Estimates for ideal, clean interfaces

Within ML-r2SCAN+rVV10, YSi(001) on ErMg(100) is found to have a work per unit area to separate the interface into two free surfaces of 2.06 J m⁻².

Within ML-r2SCAN+rVV10, RbMnF₃(100) on Cu₂CdGeSe₄(001) is found to have a work per unit area to separate the interface into two free surfaces of 0.53 J m⁻².

Within ML-r2SCAN+rVV10, LaZn₅(11-21) on Sn(100) is found to have a work per unit area to separate the interface into two free surfaces of 1.71 J m⁻².

Within ML-r2SCAN+rVV10, Zr₃Te(100) on tetragonal GeO₂(100) (remark: this method failed a lab check: work of separation) is found to have a work per unit area to separate the interface into two free surfaces of 2.04 J m⁻².

Within ML-r2SCAN+rVV10, the Rh(001)/N-terminated tungsten carbide-type TaN(10−12) interface (remark: this method has passed no lab check, and failed one on pairs that react) is found to have a reversible work per unit area to separate the interface into two free surfaces of 3.04 J m⁻².

CuS₂(100) on Sr₂Nb₂O₇(010) was studied in ML-r2SCAN+rVV10 (remark: this method failed a lab check: work of separation), where its work per unit area to separate the interface into two free surfaces equals 0.36 J m⁻².

Pt(100) on Bi(01-15) was studied in ML-r2SCAN+rVV10, where its work per unit area to separate the interface into two free surfaces equals 2.82 J m⁻².

PdF₄(100) on MgB₉N(0001) was studied in ML-r2SCAN+rVV10, where its work per unit area to separate the interface into two free surfaces equals 5.66 J m⁻².

Within ML-r2SCAN+rVV10, Ti₃AlC(100) on SmRh(100) is found to have a work per unit area to separate the interface into two free surfaces of 4.16 J m⁻².

CoSi(111) on K₃Sb(10-10) was studied in ML-r2SCAN+rVV10 (remark: this method failed a lab check: work of separation), where its work per unit area to separate the interface into two free surfaces equals 1.43 J m⁻².

Ir₃Ge₇(110) on NiMnSb(100) was studied in ML-r2SCAN+rVV10, where its work per unit area to separate the interface into two free surfaces equals 2.68 J m⁻².

Within ML-r2SCAN+rVV10, VP(10-10) on CaCl₂(100) (remark: this method failed a lab check: work of separation) is found to have a work per unit area to separate the interface into two free surfaces of 0.35 J m⁻².

I4/mmm WSi2(101) on I41/amd Mo2N(001) was studied in ML-r2SCAN+rVV10, where its work per unit area to separate the interface into two free surfaces equals 3.23 J m⁻².

Within ML-r2SCAN+rVV10, SnF₄(001) on ZnIn₂Se₄(100) is found to have a work per unit area to separate the interface into two free surfaces of 0.22 J m⁻².

I4/mmm Sr2TiO4(001) on Fm-3m Xe(100) was studied in ML-r2SCAN+rVV10, where its work per unit area to separate the interface into two free surfaces equals 0.18 J m⁻².

Fe₄N(110) on SrPd₂(100) was studied in ML-r2SCAN+rVV10, where its work per unit area to separate the interface into two free surfaces equals 2.59 J m⁻².